Estimates for ideal, clean interfaces

{"formula": "R-3m NaRhO2(0001) on P63/mmc K3Sb(10-10)", "xc": "surrogate r²SCAN+rVV10", "interfacial work of separation [J/m2]": 1}
{"formula": "P63mc ZnO(10-10) on Pnma Sr2Ge(001)", "xc": "surrogate r²SCAN+rVV10", "interfacial work of separation [J/m2]": 1.6}
{"formula": "Fe(110)/β-gallia-structured Al2O3(100) stack", "xc": "surrogate r²SCAN+rVV10", "remark": "this method failed a lab check: a work of adhesion's change between two substrates", "interfacial work of separation [J/m2]": 1.01}
{"formula": "RuAl(110)/Ta2O5(111) stack", "xc": "surrogate r²SCAN+rVV10", "remark": "this method failed a lab check: a work of adhesion's change between two substrates", "interfacial work of separation [J/m2]": 1.42}
{"formula": "PdCoO2(01-12)/Cu(110) interface", "xc": "surrogate r²SCAN+rVV10", "interfacial work of separation [J/m2]": 2.1}
{"formula": "TiIr3(110)/RbNdSe2(10-14) interface", "xc": "surrogate r²SCAN+rVV10", "remark": "this method failed a lab check: work of separation", "interfacial work of separation [J/m2]": 1.67}
{"formula": "W(110)/AlN(10−10) stack", "xc": "surrogate r²SCAN+rVV10", "remark": "this method failed its lab check", "interfacial work of separation [J/m2]": 3.32}
{"formula": "CoPt(101)/ScGe2(021) interface", "xc": "surrogate r²SCAN+rVV10", "interfacial work of separation [J/m2]": 2.98}
{"formula": "CoPt(100)/TaNi2(001) interface", "xc": "surrogate r²SCAN+rVV10", "interfacial work of separation [J/m2]": 4.43}
{"formula": "Ir(001)/AlN(11−20) stack", "xc": "surrogate r²SCAN+rVV10", "remark": "this method failed its lab check", "interfacial work of separation [J/m2]": 3.13}
{"formula": "YAg(110)/NaInSe2(11-20) interface", "xc": "surrogate r²SCAN+rVV10", "remark": "this method failed a lab check: work of separation", "interfacial work of separation [J/m2]": 1.86}
{"formula": "NbGa3(112)/NbAs(001) interface", "xc": "surrogate r²SCAN+rVV10", "interfacial work of separation [J/m2]": 3.95}
{"formula": "Pm-3m TiRu(111) on P6/mmm TaB2(10-11)", "xc": "surrogate r²SCAN+rVV10", "interfacial work of separation [J/m2]": 3.84}
{"formula": "Ti5Al2C3(0001)/HfIr3(110) interface", "xc": "surrogate r²SCAN+rVV10", "interfacial work of separation [J/m2]": 5.98}
{"formula": "Th3N4(0001)/Ba2ZnAs2(110) interface", "xc": "surrogate r²SCAN+rVV10", "interfacial work of separation [J/m2]": 0.68}
{"formula": "K2SiF6(111)/Li3Sb(111) interface", "xc": "surrogate r²SCAN+rVV10", "interfacial work of separation [J/m2]": 0.38}
{"formula": "Cu(001)/tetragonal zirconia-structured HfO2(001) stack", "xc": "surrogate r²SCAN+rVV10", "remark": "this method failed a lab check: a work of adhesion's change between two substrates", "interfacial work of separation [J/m2]": 1}
{"formula": "Au(111) on TiO2-ended BaTiO3(001) (cubic perovskite structure)", "xc": "surrogate r²SCAN+rVV10", "remark": "this method failed a lab check: a work of adhesion's change between two substrates", "interfacial work of separation [J/m2]": 0.85}
{"formula": "Pnma ZrGe(010) on P4mm PbTiO3(100)", "xc": "surrogate r²SCAN+rVV10", "remark": "this method failed a lab check: work of separation", "interfacial work of separation [J/m2]": 1.7}
{"formula": "Ti2N(110)/Mo2C(101) interface", "xc": "surrogate r²SCAN+rVV10", "interfacial work of separation [J/m2]": 6.03}
{"formula": "SrZn2P2(10-11)/CaZn2P2(10-11) interface", "xc": "surrogate r²SCAN+rVV10", "interfacial work of separation [J/m2]": 1.32}
{"formula": "MgAu(111)/Ti2AlN(0001) interface", "xc": "surrogate r²SCAN+rVV10", "interfacial work of separation [J/m2]": 3.24}
{"formula": "Pm-3m Sr3SnO(100) on P-43m Cu3TaTe4(100)", "xc": "surrogate r²SCAN+rVV10", "remark": "this method failed a lab check: work of separation", "interfacial work of separation [J/m2]": 1.21}
{"formula": "TaC(100)/TiW(100) [bcc (100)] interface", "xc": "surrogate r²SCAN+rVV10", "interfacial work of separation [J/m2]": 5.2}